RhAgS2 in P63/mmc by ML-DFT-r2SCAN -> energy difference between the first and second conduction bands 1.01 eV
SnAgCsBr6 in P312 by ML-DFT-r2SCAN -> energy difference between the first and second conduction bands 2.95 eV